Predictions of a model fitted to DFT for materials that may not exist (not first-principles results).

Y₃N₂Zn [P3̄m1, no. 164]
functional: ML-r2SCAN
transverse sound speed: 3.3 km/s

La₃Pt₅ [Cmmm, no. 65]
functional: ML-r2SCAN
transverse sound speed: 1.4 km/s

Mg7TaV3WN12 [I-4m2]
functional: ML-r2SCAN
transverse sound speed: 5.1 km/s

RuRhF6 [R-3]
functional: ML-r2SCAN
transverse sound speed: 2.5 km/s

Ir₂₈H₂₈CoI₂O₁₂ [P1̄, no. 2]
functional: ML-r²SCAN+rVV10
transverse sound speed: 1.7 km/s

ScNi₇Se₂ [Pm3̄n, no. 223]
functional: ML-r2SCAN
transverse sound speed: 2.5 km/s

Cs₂Cd₆S₇ [P4₂/mnm, no. 136]
functional: ML-r2SCAN
transverse sound speed: 1.8 km/s

B₂AsN [P2/c, no. 13]
functional: ML-r2SCAN
transverse sound speed: 4.7 km/s

Co8Bi15Te2S15 [P3m1]
functional: ML-r2SCAN
transverse sound speed: 1.7 km/s

CaHf₂SnO₆ [Pca2₁, no. 29]
functional: ML-r2SCAN
transverse sound speed: 3.0 km/s

Mg4RhIr [P3m1]
functional: ML-r2SCAN
transverse sound speed: 2.6 km/s

(IO2)RuF6 [P2/c]
functional: ML-r²SCAN+rVV10
transverse sound speed: 1.6 km/s